Estimates, from a fitted model

# ML-estimated volume per atom [Å³ per atom]; ML-estimated Vickers hardness [GPa]; ML-estimated bulk modulus [GPa]; ML-estimated highest phonon frequency [cm⁻¹]
Al(RuB)2 (Cmmm, #65) is 10.48, 11, 220, 780
NaAs2H5O8 is 11.18, 1.6, 30, 2400
KWAl5O11Br is 14.17, 7.7, 90, 1100
NiH10S2P4O8 is 11.44, 2.1, 21, 2800
Cu6PSe5Br is 19.69, 2.0, 63, 380
KNdSnS4 is 27.3, 1.9, 27, 360
ErH2IO2 is 14.81, 2.4, 43, 2400
TeH6O2SCl4 is 16.34, 0.75, 12, 2600
sodium hexafluorocobaltate(III) is 12.33, 2.6, 47, 570
Ho6FeIn2 is 26.3, 2.9, 58, 190
Bi2DyFO4 is 15.16, 3.9, 90, 590
TlSnF3 is 19.84, 1.0, 17, 410
VAgHgS4 (Ama2, #40) is 22.1, 1.6, 32, 460
Cs3Ba4B3O9F5 is 17.88, 3.3, 45, 1300
ZrCrSn is 18.78, 4.4, 110, 250
Na2SiSeO6 is 11.77, 2.6, 68, 970